{"formula": "Au6CoRh5", "sg": "Immm", "xc": "ML-r²SCAN", "universal anisotropy index (5G_V/G_R + K_V/K_R − 6)": 1.06}
{"formula": "CaPtFeAu2", "sg": "Imm2, No. 44", "xc": "ML-r²SCAN", "universal anisotropy index (5G_V/G_R + K_V/K_R − 6)": 0.99}
{"formula": "Co2PdS4", "sg": "Fd-3m", "xc": "ML-r²SCAN", "universal anisotropy index (5G_V/G_R + K_V/K_R − 6)": 0.200}
{"formula": "Cu2PuCl6", "sg": "P21/c", "xc": "ML-r2SCAN+U+rVV10", "universal anisotropy index (5G_V/G_R + K_V/K_R − 6)": 1.42}
{"formula": "Y12Si6Sb2Pb3S36", "sg": "P-1, No. 2", "xc": "ML-r²SCAN", "universal anisotropy index (5G_V/G_R + K_V/K_R − 6)": 0.69}
{"formula": "SrAg2VSe3S", "sg": "R3m, No. 160", "xc": "ML-r2SCAN+rVV10", "universal anisotropy index (5G_V/G_R + K_V/K_R − 6)": 1.63}
{"formula": "LaCuAl3", "sg": "Im-3m, No. 229", "xc": "ML-r²SCAN", "universal anisotropy index (5G_V/G_R + K_V/K_R − 6)": 0.264}
{"formula": "Mg5NiN4", "sg": "P21, No. 4", "xc": "ML-r²SCAN", "universal anisotropy index (5G_V/G_R + K_V/K_R − 6)": 0.64}
{"formula": "GaNiCoSe4", "sg": "Imma, No. 74", "xc": "ML-r²SCAN", "universal anisotropy index (5G_V/G_R + K_V/K_R − 6)": 0.232}
{"formula": "Ba4SrCaTi3O12", "sg": "R-3m, No. 166", "xc": "ML-r²SCAN", "universal anisotropy index (5G_V/G_R + K_V/K_R − 6)": 0.57}
{"formula": "La2GaSi2B2Pt3", "sg": "I-4m2, No. 119", "xc": "ML-r²SCAN", "universal anisotropy index (5G_V/G_R + K_V/K_R − 6)": 0.252}
{"formula": "Sr2AlGeP", "sg": "Pm", "xc": "ML-r²SCAN", "universal anisotropy index (5G_V/G_R + K_V/K_R − 6)": 0.57}
{"formula": "Ba2PdAl6", "sg": "Pmma, No. 51", "xc": "ML-r²SCAN", "universal anisotropy index (5G_V/G_R + K_V/K_R − 6)": 0.92}
{"formula": "YMgZnSi", "sg": "Pmmm", "xc": "ML-r²SCAN", "universal anisotropy index (5G_V/G_R + K_V/K_R − 6)": 0.212}
{"formula": "Y2SeO6", "sg": "P42/mnm", "xc": "ML-r²SCAN", "universal anisotropy index (5G_V/G_R + K_V/K_R − 6)": 2.01}
{"formula": "HfMn2Mg2", "sg": "I4/mmm, No. 139", "xc": "ML-r²SCAN", "universal anisotropy index (5G_V/G_R + K_V/K_R − 6)": 1.27}